## CuSO3 in Pnma, #62, paired O-on-S and S-on-O antisites, charge: 0
ML-r2SCAN meta-GGA results
total energy change on exchanging the positions of two nearby atoms: 5.70 eV

## Hf3Co8Cu in R3m, #160, paired Cu-on-Hf and Hf-on-Cu antisites, charge: 0
ML-r2SCAN meta-GGA results
total energy change on exchanging the positions of two nearby atoms: -0.14 eV

## Ti5CBi4 in R-3m, #166, paired C-on-Bi and Bi-on-C antisites, charge: 0
ML-r2SCAN meta-GGA results
total energy change on exchanging the positions of two nearby atoms: 3.40 eV

## Co2CrO5 in C2/c, Co and Cr on each other's sites, charge: 0
ML-r2SCAN+U results
total energy change on exchanging the positions of two nearby atoms: 0.21 eV

## CrSi3 in Pnma, #62, paired Cr-on-Si and Si-on-Cr antisites, charge: 0
ML-r2SCAN meta-GGA results
total energy change on exchanging the positions of two nearby atoms: 3.14 eV

## IrSb2 in P21/c, #14, paired Sb-on-Ir and Ir-on-Sb antisites, charge: 0
ML-r2SCAN meta-GGA results
total energy change on exchanging the positions of two nearby atoms: 4.93 eV

## LaAg2GeSi in I4mm, #107, paired Ag-on-Ge and Ge-on-Ag antisites, charge: 0
ML-r2SCAN meta-GGA results
total energy change on exchanging the positions of two nearby atoms: 0.79 eV

## D0a NbNi3, paired Ni-on-Nb and Nb-on-Ni antisites, charge: 0
ML-r2SCAN meta-GGA results
total energy change on exchanging the positions of two nearby atoms: 2.04 eV